Fe₆Pt₁₂Sn₃V₃W in P4/mmm by ML-r2SCAN => incompressibility 205 GPa
CaMgP₂Zn in P3m1, carriers: electrons by ML-HSE06 with spin-orbit coupling where it matters, over all directions => CBM effective mass 0.39 m₀
S₅₈As₄₂ glass by an ML model of a learned potential => volumetric mass density 3.02 g/cm^3
AlAs/In0.1875Al0.8125As on InP(001) by ML-HSE06 + spin-orbit coupling (remark: this method failed a lab check) => valence band offset Ev(AlAs) − Ev(In₀.₁₈₇₅Al₀.₈₁₂₅As) -0.04 eV
Co₃Fe₂Si(0001) in P3̄m1 by ML-r2SCAN => adsorption energy of H₂O calculated with the r²SCAN functional -0.55 eV
Co₃Sb(110) in Pm3̄m by ML-r2SCAN => work function Φ 4.39 eV
NiAl contact on 6H-SiC(0001̄) by ML-r2SCAN with HSE06 band edges (remark: this method failed a lab check) => n-type Schottky barrier 1.27 eV
KTaO₃/BaSnO₃ heterojunction, pseudomorphic on Ba₀.₅Pb₀.₅SnO₃(001) by an ML model of a dielectric-dependent hybrid + spin-orbit coupling (remark: this method failed a lab check) => valence band offset Ev(KTaO₃) − Ev(BaSnO₃) 0.45 eV